Within ML-r²SCAN+rVV10, quasi-harmonic to first order, Mg$_2$ZnN$_2$ [R$\bar{3}$m] is found to have a r2SCAN-calculated average linear thermal expansivity at T = 300 K of 9.0 ppm/°C. MoW2C3 [C2/m] was studied in ML-r²SCAN, quasi-harmonic to first order, where its r2SCAN-calculated average linear thermal expansivity at T = 300 K equals 5.1 ppm/°C. Within ML-r²SCAN, quasi-harmonic to first order, VMnAlB$_2$ [Amm2] is found to have a r2SCAN-calculated average linear thermal expansivity at T = 300 K of 8.0 ppm/°C. Within ML-r2SCAN, Mg2ZrPd [P4/nmm] is found to have a direction-averaged coefficient of linear thermal expansion (CLTE) at 300 K of 14.5 ppm/°C. Within ML-r²SCAN, quasi-harmonic to first order, MnCoB2 [Pmn21] is found to have a r2SCAN-calculated average linear thermal expansivity at T = 300 K of 8.6 ppm/°C. AgCuCdGeSe$_4$ [I$\bar{4}$] was studied in ML-r2SCAN, where its direction-averaged coefficient of linear thermal expansion (CLTE) at 300 K equals 7.7 ppm/°C. Within ML-r²SCAN, quasi-harmonic to first order, YHf$_3$N$_5$ [Cmcm] is found to have a r2SCAN-calculated average linear thermal expansivity at T = 300 K of 6.8 ppm/°C. Within ML-r²SCAN, quasi-harmonic to first order, Al2Ni2B2Pt [Pmmn] is found to have a r2SCAN-calculated average linear thermal expansivity at T = 300 K of 9.6 ppm/°C. Within ML-r²SCAN, quasi-harmonic to first order, TlSrO3 [Imma] is found to have a r2SCAN-calculated average linear thermal expansivity at T = 300 K of 13.7 ppm/°C. Within ML-r2SCAN, ZnInGaO$_4$ [R3m] is found to have a direction-averaged coefficient of linear thermal expansion (CLTE) at 300 K of 5.5 ppm/°C. Hf$_4$Ti$_3$AlC$_2$N [P6$_3$/mmc] was studied in ML-r²SCAN, quasi-harmonic to first order, where its r2SCAN-calculated average linear thermal expansivity at T = 300 K equals 6.3 ppm/°C. Cu2GeO3 [Imm2] was studied in ML-r2SCAN, where its direction-averaged coefficient of linear thermal expansion (CLTE) at 300 K equals 9.3 ppm/°C. Within ML-r²SCAN, quasi-harmonic to first order, Y$_3$Cu$_2$Ag$_3$ [P$\bar{6}$2m] is found to have a r2SCAN-calculated average linear thermal expansivity at T = 300 K of 15.0 ppm/°C. TeB$_4$ [P4/mbm] was studied in ML-r2SCAN, where its direction-averaged coefficient of linear thermal expansion (CLTE) at 300 K equals 4.8 ppm/°C. Within ML-r2SCAN, LiMgHfB6 [P-6m2] is found to have a direction-averaged coefficient of linear thermal expansion (CLTE) at 300 K of 9.0 ppm/°C. C$_{13}$H$_{15}$AlN$_2$ [P$\bar{1}$] was studied in ML-r²SCAN+rVV10, quasi-harmonic to first order, where its r2SCAN-calculated average linear thermal expansivity at T = 300 K equals 22.5 ppm/°C. Within ML-r²SCAN, quasi-harmonic to first order, Rb$_4$C$_{23}$ [Pm$\bar{3}$n] is found to have a r2SCAN-calculated average linear thermal expansivity at T = 300 K of 9.8 ppm/°C. Within ML-r²SCAN, quasi-harmonic to first order, ZrCr$_{47}$C$_{48}$ [P$\bar{6}$2m] is found to have a r2SCAN-calculated average linear thermal expansivity at T = 300 K of 5.5 ppm/°C. Within ML-r²SCAN, quasi-harmonic to first order, Sc$_2$NiAgC [P4/mmm] is found to have a r2SCAN-calculated average linear thermal expansivity at T = 300 K of 9.5 ppm/°C. Within ML-r²SCAN, quasi-harmonic to first order, Y$_2$ScAlCu$_{14}$ [P4mm] is found to have a r2SCAN-calculated average linear thermal expansivity at T = 300 K of 15.1 ppm/°C. Ca$_2$LaYMg$_2$Ta$_2$O$_{12}$ [P1] was studied in ML-r2SCAN, where its direction-averaged coefficient of linear thermal expansion (CLTE) at 300 K equals 9.0 ppm/°C. Within ML-r²SCAN+rVV10, quasi-harmonic to first order, La$_3$Ag$_2$S$_8$ [I$\bar{4}$3d] is found to have a r2SCAN-calculated average linear thermal expansivity at T = 300 K of 13.9 ppm/°C. Pd4Ag3Te [I4/mmm] was studied in ML-r2SCAN, where its direction-averaged coefficient of linear thermal expansion (CLTE) at 300 K equals 18.2 ppm/°C. Within ML-r²SCAN, quasi-harmonic to first order, YHf2Pt2 [I4/mmm] is found to have a r2SCAN-calculated average linear thermal expansivity at T = 300 K of 7.9 ppm/°C.